At the ML-r2SCAN with HSE06's shift level, As55Ge26Se19 glass (remark: a learned potential made the glass; this method failed a lab check) shows a predicted Tauc gap energy ET of 0.77 eV.
According to ML-DFT-r2SCAN, Be4CdP4Zn (P-4m2, no. 115) has a predicted band-gap energy of 0.87 eV.
At the ML-DFT-r2SCAN level, H2Hf3S2 (I4_1/acd, no. 142) shows a ΔEf of -1.04 eV/atom.
At the ML-r2SCAN+rVV10 level, the (114) surface of Tl5Se2I (I4/mcm) shows a surface formation energy of 0.33 J m⁻².
At the ML-r2SCAN+rVV10 with HSE06 band edges level, substitutional In on the Zn site (In(Zn)) in TeZn (P6_3mc, no. 186) (under the most favorable growth conditions for the defect) (remark: further charges may be stable) shows a formation energy for EF in the middle of the band gap of 0.58 eV.
According to ML-DFT-r2SCAN, the interface between Ti4P3 and GaSb (001) has a γ_int of 1.07 J m⁻².
At the ML model of a dielectric-dependent hybrid+SOC level, the KNbO3/BaSnO3 heterojunction grown on K0.5Na0.5NbO3(001) (remark: this method failed a lab check) shows a valence band lineup (KNbO3 measured from BaSnO3) of 0.49 eV.
At the ML-DFT-r2SCAN level, Hf2In (10-10) (P6_3/mmc, no. 194) shows a vacuum work function of 4.05 eV.
At the ML-r2SCAN with hybrid band edges level, amorphous Lu0.8Ba0.2O1.4 on InAs (remark: a learned potential made the glass; this method failed a lab check) shows a CBO (barrier for electrons) of 3.10 eV.
According to ML-DFT-r2SCAN, Mg4O16SnTi5 (Cm, no. 8) has a bulk elastic modulus of 153 GPa.
According to ML-r2SCAN+rVV10, Tl(0001) on Zr-ended SrZrO3(101) (orthorhombic perovskite structure) (remark: this method failed a lab check) has an ideal work of separation of 0.62 J m⁻².
At the ML-DFT-r2SCAN level, BiMg2O8W (Cmmm, no. 65) shows a free-carrier plasma frequency of 1.47 eV.
At the ML-DFT-r2SCAN level, AlIn5Zn (P4/mmm, no. 123) shows a free-carrier plasma frequency of 8.37 eV.
At the ML model of a learned potential level, 75SiO2-25Al2O3 glass (mol%) shows a mass density ρm of 2.39 g/cm^3.
At the ML-r2SCAN+rVV10 with HSE06 band edges level, a BaNb2O6 (001) [C222_1]/Ba4As2O (001) [I4/mmm] junction shows a valence band lineup (BaNb2O6 measured from Ba4As2O) of -3.76 eV.
At the ML-DFT-PBEsol level, Ba5La2Rh (201) (C2/m, no. 12) shows a vacuum work function of 2.42 eV.
According to ML-DFT-r2SCAN, AuIn2Mg2 (I4/mmm, no. 139) has a bulk elastic modulus of 57 GPa.
According to ML-DFT-HSE06, LuO4Ta (112) (I4_1/a, no. 88) (from the bulk band edges) has an ionization potential (IP) of 8.69 eV.
At the ML-r2SCAN+rVV10 with HSE06 band edges level, P42/mnm RuO2(110) on Pm-3m KTaO3(100) (remark: this method failed a lab check) shows a φBn of 1.03 eV.
At the ML-r2SCAN+rVV10 level, Pb(111) on ZnGa2O4(001) (spinel structure) (remark: this method failed a lab check) shows an ideal work of separation of 0.63 J m⁻².
According to ML-DFT-r2SCAN, B2C2Ca (I4/mcm, no. 140) has an electronic dielectric constant of 12.1.
According to ML-RPBE, As2Ni7Ta (101) (I4/mmm, no. 139) has a CO adsorption energy (RPBE) of -1.69 eV.
At the ML-r2SCAN+U level, CrO9Sb2Sr3 (P6_3/mmc, no. 194) (remark: without LO-TO splitting) shows a highest Γ-point phonon frequency of 794 cm-1.
At the ML-DFT-r2SCAN level, O56ScY15Zr16 (R-3m, no. 166) shows a static dielectric constant ε0 of 29.2.
At the ML-r2SCAN+U level, CaMgO24V8 (P1, no. 1) shows a bulk elastic modulus of 42.1 GPa.
According to an ML model of the study of adsorption in HSE06+D4 (starting from r2SCAN+rVV10's structures), Ge2Th (111) (Cmmm, no. 65) has a S adsorption energy (HSE06+D4) of -2.08 eV.
According to ML-r2SCAN+U, FeMoO4Zn (Imma, no. 74) has a bulk elastic modulus of 181 GPa.
According to an ML model of the study of adsorption in HSE06+D4 (starting from r2SCAN's structures), Al2Bi3Mo10Rh (010) (Pnma, no. 62) has a H adsorption energy (HSE06+D4) of -0.51 eV.
According to ML-r2SCAN+rVV10 with HSE06 band edges, an In-on-Se antisite (In(Se)) in Cr2In2Na4SSe7 (R-3m, no. 166) (remark: further charges may be stable) has an acceptor ionization energy (0/−1) of 1.37 eV.
At the ML-DFT-r2SCAN level, the interface between VSi2 and InGaAs2 (001) shows a γ_int of 1.62 J m⁻².
According to ML-r2SCAN+rVV10, amorphous Co42Sr29Si29 oxide (remark: a learned potential made the glass) has a modulus of elasticity in tension of 64 GPa.
At the ML-r2SCAN+rVV10 level, Ag2SbTe2Se (Cmc21) shows a free-carrier plasma frequency of 1.88 eV.